# Values estimated by a neural network for materials that may not exist (not first-principles results)

| formula | method | remark | φBn [eV] |
|---|---|---|---|
| monolayer GeSe/MoSi2(110) | ML-r2SCAN+rVV10 with HSE06 band edges | this method failed a lab check | 0.76 |
| monolayer Bi2Se3/HfSiS | ML-r2SCAN+rVV10 with HSE06 band edges | this method failed a lab check | -0.56 |
| monolayer α-In2Se3 (octahedral In down)/Cu(111) | ML-r2SCAN+rVV10 with HSE06 band edges | this method failed a lab check | -0.49 |
| monolayer GaSe/Ti3C2Cl2 | ML-r2SCAN+rVV10 with HSE06 band edges | this method failed a lab check | 1.24 |
| monolayer ZrSe2/Sb(01-12) | ML-r2SCAN+rVV10 with HSE06 band edges | this method failed a lab check | 0.23 |
| monolayer Sb2Te3/ZrSiTe | ML-r2SCAN+rVV10 with HSE06 band edges | this method failed a lab check | 0.39 |
| monolayer MoSe2/NbN(100) | ML-r2SCAN+rVV10 with HSE06 band edges | this method failed a lab check | 0.33 |
| monolayer GeSe/Au(111) | ML-r2SCAN+rVV10 with HSE06 band edges | this method failed a lab check | 1.18 |
| monolayer BiOCl/Au(100) | ML-r2SCAN+rVV10 with HSE06 band edges | this method failed a lab check | 0.00 |
| monolayer ZrS3/Tl(10-10) | ML-r2SCAN+rVV10 with HSE06 band edges | this method failed a lab check | 0.05 |
| monolayer antimonene/Cu3Au(111) | ML-r2SCAN+rVV10 with HSE06 band edges | this method failed a lab check | 0.71 |
| monolayer α-In2Se3 (tetrahedral In down)/Bi(0001) | ML-r2SCAN+rVV10 with HSE06 band edges | this method failed a lab check | 0.32 |